{"formula": "triclinic Cu₂Ti₂Sb₅", "sg": "P1, #1", "xc": "ML-r2SCAN+rVV10", "enthalpy of formation [eV per atom]": -0.26}
{"formula": "Sm4Co17B3", "sg": "P-6m2", "xc": "ML-r²SCAN", "enthalpy of formation [eV per atom]": -0.13}